ML estimates for possibly hypothetical materials (not calculations)

[ML-r2SCAN+rVV10] orthorhombic RbAgZrSe₃ (#63), evaluated at temperature T = 300 K: phonon frequency below which 50% of the heat is carried = 42.3 cm^-1
[ML-r2SCAN+U] orthorhombic CdPt₃O₆ (#65), evaluated at temperature T = 300 K: lattice thermal conductivity at a grain size of 100 nm = 17.2 W m⁻¹ K⁻¹